Learned estimates of DFT results for known or invented materials (not first-principles results):

[ML-r2SCAN+rVV10] Ni6H12N4OS [P-1]: hole effective mass mh* = 5.5 m_0
[ML-r2SCAN+rVV10] C20H12Cd3Ge2O12 [P-1]: hole effective mass mh* = 9.1 m_0
[ML-r²SCAN] CrLiRbCsC6S6 [P2_1]: hole effective mass mh* = 9.3 m_0
[ML-r²SCAN] AuAcSbH [P3m1]: hole effective mass mh* = 0.229 m_0
[ML-r2SCAN+rVV10] Ga2RuO7 [Pa-3]: hole effective mass mh* = 6.5 m_0
[ML-r2SCAN+rVV10, averaged at 300 K] C8H18N12 [P-1]: average effective mass of holes = 8.0 m_0
[ML-r²SCAN] LiCaCO3Cl [P-6m2]: hole effective mass mh* = 2.55 m_0
[ML-r²SCAN] Ba3CaO4 [Amm2]: hole effective mass mh* = 1.24 m_0
[ML-r2SCAN+rVV10] C11H14Br2O2 [C2/c]: hole effective mass mh* = 7.9 m_0
[ML-r2SCAN+rVV10] Tl3Mn3I2BrCl6 [Pmc2_1]: hole effective mass mh* = 1.70 m_0
[ML-r²SCAN] Cs5Si3As3P2 [Fm-3]: hole effective mass mh* = 3.4 m_0
[ML-r²SCAN] TiHgCu2S4 [I-42m]: hole effective mass mh* = 1.28 m_0
[ML-r2SCAN+U] Hg2TiVO6 [C2/m]: hole effective mass mh* = 2.29 m_0
[ML-r2SCAN+rVV10] C7H6CuClN4 [P-1]: hole effective mass mh* = 13.1 m_0
[ML-r2SCAN+rVV10] SnAgCs4Br9 [I4/m]: hole effective mass mh* = 0.90 m_0
[ML-HSE06 with spin-orbit coupling where it matters, averaged at 300 K, over all directions] Bi3Ca6RbBrCl3 [I4_1/amd], carriers: holes: ⟨mh*⟩ (HSE06) = 0.42 m_0
[ML-r2SCAN+rVV10] PdSeO3 [P21/m]: hole effective mass mh* = 2.03 m_0
[ML-r2SCAN+rVV10] C6H7PO6S2 [P-1]: hole effective mass mh* = 5.5 m_0
[ML-r²SCAN] NbYCa2O6 [Fm-3m]: hole effective mass mh* = 1.80 m_0
[ML-r2SCAN+U] LiCaMg4Cr4Si5O24As [C2]: hole effective mass mh* = 18.7 m_0
[ML-r²SCAN] AlBr3 [Pnma]: hole effective mass mh* = 3.9 m_0
[ML-r²SCAN] Ca4K4B9SeS12 [P-1]: hole effective mass mh* = 4.5 m_0
[ML-r2SCAN+U+rVV10] NaPbMnCl6 [C2]: hole effective mass mh* = 2.18 m_0
[ML-r2SCAN+rVV10] Zn2Ca2Ba2AsP3 [P-42_1c]: hole effective mass mh* = 0.52 m_0
[ML-HSE] CaFeBi8Se7S7 [Cmme]: hole effective mass mh* = 4.5 m_0
[ML-r²SCAN] RbTa3O6(SiO3)2 [P21/m]: hole effective mass mh* = 6.5 m_0
[ML-r²SCAN] KNiH3 [P63/mmc]: hole effective mass mh* = 1.06 m_0
[ML-r2SCAN+rVV10] Sn2SeO [Pmn21]: hole effective mass mh* = 0.54 m_0
[ML-r²SCAN] PaO2Br [P3m1]: hole effective mass mh* = 1.50 m_0
[ML-r²SCAN] K3NaCuP2Au [C2/c]: hole effective mass mh* = 1.71 m_0
[ML-r²SCAN] Mg3TeO6 [Pna2_1]: hole effective mass mh* = 8.2 m_0
[ML-r2SCAN+rVV10] HgMgO2 [P-4m2]: hole effective mass mh* = 1.66 m_0